Predictions of a model fitted to DFT for known or invented materials:

| Formula | Theory | Remark | Electron barrier height [eV] |
|---|---|---|---|
| H-terminated diamond (111)/TiNi₃ interface | ML-r²SCAN with HSE06 band edges | this method failed a lab check | 4.6 |
| AlN (10-10)/C₄₉-TiSi₂ interface | ML-r²SCAN with HSE06 band edges | this method failed a lab check | 2.3 |
| TiCu on β-Ga2O3(-201) | ML-r²SCAN with HSE06 band edges | this method failed a lab check | -0.3 |
| diamond (110)/Ga interface | ML-r²SCAN with HSE06 band edges | this method failed a lab check | 4.3 |
| 3C-SiC (001)/WGe₂ interface | ML-r²SCAN with HSE06 band edges | this method failed a lab check | 0.5 |
| Ge (111)/YGa₆ interface | ML-r²SCAN with HSE06 band edges | this method failed a lab check | 0.4 |
| TaRh3 on 3C-SiC(110) | ML-r²SCAN with HSE06 band edges | this method failed a lab check | 0.7 |
| VRh3 on GaP(001) | ML-r²SCAN with HSE06 band edges | this method failed a lab check | 1.2 |
| 6H-SiC (000-1)/LuB₂ interface | ML-r²SCAN with HSE06 band edges | this method failed a lab check | 0.9 |
| PtBi on Si(001), with segregated Sn | ML-r²SCAN with HSE06 band edges | this method failed a lab check | 0.7 |
| NiAs on In2AsP(110) | ML-r²SCAN with HSE06 band edges | this method failed a lab check | 0.0 |
| YNi on H-terminated diamond(001) | ML-r²SCAN with HSE06 band edges | this method failed a lab check | 3.3 |